Estimated by a model fitted to DFT

SiGe, ordered as zinc blende (the real alloy is random), Lu substituting for Si in the first coordination shell of the Al-on-Ge substitution | ML-HSE06 | neutral binding energy 0.81 eV
2H-MoS2 (P63/mmc), lithium on the molybdenum site paired with a selenium atom occupying a sulfur site | ML-HSE06 | binding energy of the neutral pair 0.33 eV
BAs (F-43m), Y migration by the vacancy mechanism, zinc-blende, on B's site, paired with a vacancy of B, charge +3 | ML-estimated r2SCAN | rate-limiting migration barrier 3.82 eV
GeO2 (P42/mnm), In migration by the vacancy mechanism, rutile, on Ge's site, paired with a vacancy of Ge, charge -5 | estimated HSE06 | energy barrier for diffusion (excluding formation) 2.51 eV